Estimates, from a fitted model

For each compound: ML-estimated high-frequency relative permittivity; ML-estimated Debye characteristic temperature [K]
Rb0.85Li0.15F: 1.96, 239
Cd0.9Ba0.1O: 4.99, 317
Rb4Bi2Te5: 7.6, 129
RbNd2BrNCl3: 3.60, 191
LiTmBeP2: 9.7, 432
K2ICl: 2.46, 163
GdLuO3: 4.19, 394
SbS: 13.5, 202
Al0.56In0.03Ga0.3895B0.0205N: 4.53, 741
Bi2Se2.8S0.2: 19.9, 174
DyFeS3: 9.6, 303
TmMg3Si3Sb7: 12.6, 244
Tm3InB3HO11: 3.29, 467
Cd0.94Sn0.06Se: 6.4, 181
Ag3SCl: 5.7, 147
Rb2SeBr6 (Fm-3m): 4.71, 138
Mg0.2NSc0.8: 7.6, 815
Cs5MgCl7: 2.54, 154
LiHoV4O12 (C2/c): 4.10, 404
F6MgSn: 1.93, 363
Sb2Te2.21S0.79: 37.0, 176
AgNbGeO5 (Pnma): 4.45, 357
Cr4Ni3V6O24: 4.58, 522
Eu0.97Ba0.03Se: 6.1, 225